Predictions of a model fitted to DFT:

Compound & Theory & Remark & Result \\
\hline
β-AlGaO3/β-Y2O3 heterojunction, pseudomorphic on β-Al0.5Ga1.5O3(001) & an ML model of a dielectric-dependent hybrid + SOC & this method failed a lab check & valence band offset of β-AlGaO3 with respect to β-Y2O3 -0.1 eV \\
LaAlO3/AgTaO3 heterojunction, pseudomorphic on SrTiO3(001) & an ML model of a dielectric-dependent hybrid + SOC & this method failed a lab check & valence band offset of LaAlO3 with respect to AgTaO3 -0.6 eV \\